Values estimated by a neural network for real and hypothetical materials

Q: What does ML-r2SCAN+rVV10 give for the MoSi2N4 monolayer/Mo (111) interface?
A: The unrelaxed work of separation is 0.5 J/m².

Task: estimate the ML-r2SCAN+rVV10 result for the Immm LiC (011)/Cmce Bi2TeO6 (010) interface (remark: this method failed a lab check).
Answer: work of separation 1.3 J/m²

Task: estimate the ML-DFT-HSE06 result for the (01-12) surface of CaGeO3 (calcium metagermanate) (R-3, no. 148) (from the bulk band edges).
Answer: ionization potential 6.9 eV

Q: What does ML-r2SCAN with HSE06 band edges give for a S-on-Ca antisite defect in Ca1 Cu1 S1 Se2 Y1 (Cmcm, no. 63) (in the growth that favours it most) (remark: further charges may be stable)?
A: The formation energy with Fermi level in mid gap is 1.7 eV.

Task: estimate the ML-r2SCAN+rVV10 result for monolayer GaS on Zn(10-10).
Answer: unrelaxed work of separation 0.3 J/m²

Q: What does ML-r2SCAN+rVV10 with HSE06 band edges give for the Ni (001)/CaMoO4 (112) interface?
A: The electron barrier is 0.7 eV.

Task: estimate the ML-r2SCAN+rVV10 result for Sb17Si9Se74 glass (remark: a learned potential made the glass).
Answer: density 4.4 g/cm³

Task: estimate the ML-r2SCAN with HSE06's shift result for Ge21Si4Sb38Te37 glass (remark: a learned potential made the glass; this method failed a lab check).
Answer: estimated Tauc gap 0.4 eV